| crystal | functional | remark | ΔE<sub>v</sub> (InAs<sub>0.1875</sub>P<sub>0.8125</sub> relative to Al<sub>0.375</sub>Ga<sub>0.625</sub>Sb) [eV] |
|---|---|---|---|
| InAs<sub>0.1875</sub>P<sub>0.8125</sub>/Al<sub>0.375</sub>Ga<sub>0.625</sub>Sb interface, (001) orientation, at the in-plane lattice constant of InAs | ML-HSE06 + SOC | this method failed a lab check | -0.66 |